A fitted model's guesses for known or invented materials (not first-principles results)

ML-r2SCAN+rVV10 with HSE06 band edges run on F-43m ZnSe(110) on I41/amd ZrSiO4(110) finished: valence offset (film less substrate) = 3.44 eV
ML-r2SCAN+rVV10 with HSE06 band edges run on rhombohedral BaGeF6 (11-20) covered by orthorhombic Na2S5 (011) finished: valence offset (film less substrate) = 5.24 eV
ML-r2SCAN+rVV10 with HSE06 band edges run on cubic CsF (110) covered by perovskite GdScO3 (001) (remark: 4f levels left out) finished: valence offset (film less substrate) = 2.98 eV
ML-r2SCAN+rVV10 with HSE06 band edges run on tetragonal BiOI (001) covered by trigonal MgI2 (0001) finished: valence offset (film less substrate) = 0.23 eV
ML-r2SCAN+rVV10 with HSE06 band edges run on tetragonal MgF2 (110) covered by tetragonal SrMoO4 (112) finished: valence offset (film less substrate) = 2.15 eV
ML-r2SCAN+rVV10 with HSE06 band edges run on cubic SnF3 (100) covered by olivine-type Ca2GeO4 (100) finished: valence offset (film less substrate) = -0.52 eV
ML-r2SCAN+rVV10 with HSE06 band edges run on cubic BaSnO3 (110) covered by tetragonal PrOBr (001) (remark: 4f levels left out) finished: valence offset (film less substrate) = 0.17 eV
ML-r2SCAN+rVV10 with HSE06 band edges run on cubic SiC2N4 (100) covered by wurtz-stannite AgCd2GaS4 (100) finished: valence offset (film less substrate) = 0.85 eV